Estimated by a model fitted to DFT

2H-MoS2 (space group P63/mmc), Ga_Mo substitution next to substitutional Zr on the Mo sublattice by surrogate HSE06 (remark: shallow levels aren't counted) → distance of the -3/-4 level below the conduction band 0.13 eV
monoclinic HfO2 (space group P21/c), Lu on Hf's site next to interstitial vanadium (V, which isn't a vacancy) by ML-estimated DFT-HSE06 (remark: shallow levels aren't counted) → (-/0) defect level below the bottom of the conduction band 1.44 eV
low quartz (SiO2), O at an interstitial site directly beside the Nb-on-Si substitution by estimated HSE06 (remark: shallow levels aren't counted) → transition level below conduction band (0/-1) 4.78 eV
wurtzite GaN, Y replacing a Ga atom paired with Zn replacing a Ga atom by ML-estimated HSE06 (remark: shallow levels aren't counted) → distance of the 0/-1 level below the conduction band 2.8 eV
litharge-type SnO, first-neighbour pair formed by Ga occupying one Sn site and the Si_Sn substitutional defect by surrogate HSE06 (remark: shallow levels aren't counted) → +1/0 thermodynamic level below the CBM 0.41 eV
zircon (ZrSiO4), P replacing a Zr atom beside Mo on the Zr site by ML-HSE06 (remark: shallow levels aren't counted) → distance of the -3/-4 level below the conduction band 0.43 eV
alpha-Al2O3 (space group R-3c), P at a site normally held by Al immediately neighbouring an empty Al lattice site by ML-estimated HSE06 (remark: shallow levels aren't counted) → -3/-5 thermodynamic level below the CBM 1.09 eV
zircon-type HfSiO4, Mg_Si-W_Hf complex by ML-estimated HSE06 (remark: shallow levels aren't counted) → ε(-1/-2) measured down from the conduction band edge 2.73 eV
rock-salt MgO, Sc on Mg's site next to Zn on Mg's site by ML-estimated HSE06 (remark: shallow levels aren't counted) → charge transition level (0/-1) below the conduction band minimum 0.24 eV
ceria (CeO2) (space group Fm-3m), Cl on O's site next to interstitial C by ML-estimated HSE06 (remark: shallow levels aren't counted) → transition level below conduction band (+7/+5) 3.48 eV
zinc-blende GaAs (space group F-43m), Si_Ga substitutional defect immediately neighbouring substitutional Se on the As site by surrogate HSE06 (remark: shallow levels aren't counted) → +2/0 transition level relative to the CBM (downward) 0.24 eV